Surrogate-model predictions

Within ML-HSE06, the Coᵢ–Liᵢ center in diamond-cubic germanium is found to have a binding energy Eb (Coᵢ⁺ + Liᵢ⁺ + 2 e⁻ ⇌ (Coᵢ–Liᵢ)⁰, positive means attraction) of 0.02 eV.
The Re_Hf–Nᵢ center in monoclinic hafnium(IV) oxide in P2₁/c, No. 14 was studied in ML-estimated HSE06, where its binding energy Eb (neutral defects, positive means attraction) equals 2.08 eV.
The S_O–Crᵢ center in beta-gallium sesquioxide in C2/m, No. 12 was studied in ML-predicted HSE06 (remark: shallow levels aren't counted), where its E(2+/+) - E_VBM equals 2.78 eV.
Within ML-estimated HSE06, the Nb_C–Vac_Si center in 4H-carborundum (remark: shallow levels aren't counted) is found to have an E(0/-) - E_VBM of 1.67 eV.
The Ge_Si–Nᵢ center in β-trisilicon tetranitride was studied in surrogate HSE06, where its binding energy Eb (Ge_Si⁰ + Nᵢ⁰ ⇌ (Ge_Si–Nᵢ)⁰, positive means attraction) equals 0.03 eV.
Within surrogate HSE06, the Fe_Al–Ge_Al center in sapphire (aluminum(III) oxide) (remark: shallow levels aren't counted) is found to have an E(0/2-) - E_VBM of 6.02 eV.
Within surrogate HSE06, Ga on Al's site next to Mo on Al's site in wurtzite AlN in P63mc is found to have a binding energy Eb (Ga_Al⁰ + Mo_Al³⁺ ⇌ (Ga_Al–Mo_Al)³⁺, positive means attraction) of -0.11 eV.
Within ML-estimated HSE06, the Mg_Ga–Zn_Ga center in zinc blende gallium(III) antimonide is found to have a binding energy Eb (EF at midgap, positive means attraction) of -0.25 eV.
Ba on Si's site next to Te on Si's site in diamond cubic Si in Fd-3m was studied in surrogate HSE06, where its binding energy Eb (Ba_Si⁻ + Te_Si⁺ ⇌ (Ba_Si–Te_Si)⁰, positive means attraction) equals 2.07 eV.
The Br_O–Kᵢ center in hafnium zirconate in Pc, No. 7 (an ordered alloy) was studied in ML-estimated HSE06, where its binding energy Eb (Br_O⁻ + Kᵢ⁻ ⇌ (Br_O–Kᵢ)²⁻, positive means attraction) equals 0.51 eV.
K migration by the interstitial mechanism in InP in F-43m (zinc-blende, charge +1) was studied in ML-estimated r²SCAN, where its migration barrier equals 1.19 eV.
A complex of sulfur at the oxygen position and vanadium at an interstitial site in alpha-quartz silicon(IV) oxide in P3₂21, No. 154 was studied in ML-estimated HSE06 (remark: shallow levels aren't counted), where its E(2+/+) - E_VBM equals 3.15 eV.